All results below come from a machine-learned surrogate that estimates what the named method would give; none is a calculation or measurement. Some random noise has been added.

The segregation energy (energy change on moving the dopant from inside the semiconductor to its most stable interface site) for interstitial Co at the interface that Si(110) forms with Hf5Ge3 (remark: an idealized interface), according to ML-predicted r2SCAN, is about -3.18 eV.
Using ML-predicted r2SCAN, we find that the segregation energy (best interface site versus semiconductor bulk, negative values favour pile-up) for the amorphous Ga0.9Al0.1O1.5/Si(001) heterointerface hosting a single S interstitial (remark: an idealized interface; a learned potential made the glass) is -2.20 eV.
We consider the Mg_Ge substitutional defect sitting between the Bi film and the Ge(001) surface (remark: an idealized interface), for which the ML-predicted r2SCAN minimum segregation energy (interface minus semiconductor interior, at the most favourable site) is about -1.1 eV.
ML-predicted r2SCAN segregation energy (final minus initial energy as the dopant leaves the semiconductor interior for the best interface site) for substitutional Sn on the Ge site at the buried interface of GdSi-covered Ge(110) (remark: an idealized interface): about -0.4 eV.
In ML-predicted r2SCAN, the segregation energy (negative when the best interface site is more stable than a site inside the semiconductor) associated with one Ta atom in an interstitial position at the interface between Ta5B6 and Si(110) (remark: an idealized interface) is -2.23 eV.
The ML-predicted r2SCAN value of the bulk-to-interface segregation energy for a single N interstitial at the interface of V5Si3 on SiGe(110) (remark: an idealized interface) is -2.3 eV.
For a system consisting of the PdCu3/Si(110) interface with C at a site normally held by Si (remark: an idealized interface), the ML-predicted r2SCAN dopant segregation energy (positive if the dopant prefers the semiconductor interior to every interface site) is -0.6 eV.
In this work, the segregation energy (dopant energy at the best interface site minus that inside the semiconductor) for one S atom in place of a host Si atom at the interface between Cr3Si and Si(001) (remark: an idealized interface) at the ML-predicted r2SCAN level is about -2.44 eV.
Entry for an interstitial Ti atom at an interface site in the Li/Si(001) stack (remark: an idealized interface): ML-predicted r2SCAN minimum segregation energy (interface minus semiconductor interior, at the most favourable site) = -0.42 eV.
For a single Li interstitial at the interface of Ni3Ge (Cu3Au type) on Ge(110) (remark: an idealized interface), the interface segregation energy at the ML-predicted r2SCAN level of theory is -1.0 eV.
Within ML-predicted r2SCAN, the minimum segregation energy (interface minus semiconductor interior, at the most favourable site) for As occupying one Si site at the interface that Si(001) forms with amorphous Zr0.9Al0.1O1.95 (remark: an idealized interface; a learned potential made the glass) comes to -0.9 eV.
The ML-predicted r2SCAN prediction for the interface segregation energy of an interstitial Sc atom at the Gd5Si3/Ge(111) interface (remark: an idealized interface) is -3.6 eV.
For the dopant segregation energy (best interface site relative to the semiconductor interior, negative if the interface is preferred) for an extra Co atom between lattice sites at the buried interface of LaOs2-covered Si(111) (remark: an idealized interface), the ML-predicted r2SCAN value is -2.2 eV.
The ML-predicted r2SCAN prediction for the bulk-to-interface segregation energy of the Nb interstitial at the interface of Pt2Ge on Ge(111) (remark: an idealized interface) is -2.3 eV.
